compound  symmetry  system  functional  remark  result
tetragonal zirconia-structured ZrO2(001)/CuZn(110) interface  -  -  ML-r2SCAN+rVV10 with HSE06 band edges  -  Schottky barrier Φ_n 1.11 eV
interface of BaSn0.5Ti0.5O3 with KTaO3 grown on LSAT(001)  -  -  an ML model of a dielectric-dependent hybrid with spin–orbit coupling  this method failed a lab check  conduction band offset (second layer relative to the first layer) -1.33 eV
Ag8Cu8Zn7ZrSn8Se32  I-4  -  ML-r2SCAN+rVV10  -  bulk modulus 60 GPa
Sm3ZnAlS7  Pna21  at 300 K  ML-DFT-r2SCAN  -  κ_lat without phonon-isotope scattering 1.31 W m⁻¹ K⁻¹
LaNi2(111)/InN(10-10) junction  -  -  ML-r2SCAN+rVV10  this method failed a lab check  work of separation 2.79 J m⁻²
RbNi5As  P-3m1  -  ML-DFT-r2SCAN  -  shear elastic modulus 26.5 GPa
Na3Y2ScSe6  C2/m  -  ML-r2SCAN+rVV10  -  r2SCAN-BTE orientationally averaged lattice thermal conductivity at room temperature in the isotopically pure limit 3.11 W m⁻¹ K⁻¹
Sr6Zn7O16  I-43d  (100) surface  ML-RPBE  -  ΔE_O (RPBE) 1.90 eV